Values estimated by a neural network for possibly hypothetical materials (not first-principles results)

[ML-r2SCAN+rVV10] RbTbS2(10-14) with a Pm(0001) overlayer (remark: this method failed a lab check): work of separation = 0.98 J/m²
[ML-r2SCAN+rVV10] HfTe2(0001) with an Y2BiO2(103) overlayer (remark: this method failed a lab check): work of separation = 0.62 J/m²
[ML-r2SCAN+rVV10] SrTiO3(100) with a cubic CdS(110) overlayer, lattice match 2 (remark: this method failed a lab check): work of separation = 0.65 J/m²
[ML-r2SCAN+rVV10] ZrGe(001) with a TiSe2(0001) overlayer (remark: this method failed a lab check): work of separation = 1.07 J/m²
[ML-r2SCAN+rVV10] SrTiO3(100) with a Sc2Te3(001) overlayer (remark: this method failed a lab check): work of separation = 1.01 J/m²
[ML-r2SCAN+rVV10] BaWO4(001) with a KO(110) overlayer (remark: this method failed a lab check): work of separation = 0.64 J/m²
[ML-r2SCAN+rVV10] TiC(100) with a CaZnF4(001) overlayer (remark: this method failed a lab check): work of separation = 1.09 J/m²
[ML-r2SCAN+rVV10] I-42d AgInS2(101) on I41/a HfGeO4(001) (remark: this method failed a lab check): work of separation = 0.53 J/m²